Surrogate-model predictions

We ran ML-predicted HSE06 on P on O's site next to P on Si's site in alpha-quartz SiO2 [P3221] and found that its Eb (energy released on pairing) for (P(O)-P(Si))^• formed from P(O)^× + P(Si)^• is 0.91 eV.

When the Y(Si)–Al(Si) complex in sinoite (Si2N2O) is calculated with estimated HSE06 (remark: shallow levels aren't counted), the charge-state transition level (−/2−) referenced to the VBM is 2.38 eV.

When iron hopping between interstitial positions in monoclinic HfO2 (q=+2) is calculated with estimated r²SCAN, the migration barrier is 3.33 eV.

When the Be(C)–Be(C) complex in cubic diamond (C) is calculated with estimated HSE06, the Eb (energy released on pairing) for (Be(C)-Be(C))′′ formed from Be(C)′ + Be(C)′ is 1.24 eV.

When iodine hopping between interstitial positions in zinc blende BN (q=+3) is calculated with ML-r²SCAN, the migration barrier is 3.63 eV.

When diffusion of oxygen-site arsenic via oxygen vacancies in bixbyite In2O3 (q=+1) is calculated with surrogate HSE06, the migration barrier is 2.37 eV.

We ran surrogate r²SCAN on diffusion of silicon-site antimony via silicon vacancies in diamond-cubic Si (q=0) and found that its migration barrier is 1.32 eV.

When Ge on Hf's site next to Sc on Hf's site in HfSiO4 [I41/amd] is calculated with ML-estimated HSE06, the Eb (energy released on pairing) for (Ge(Hf)-Sc(Hf))^• formed from Ge(Hf)^• + Sc(Hf)^× is 0.13 eV.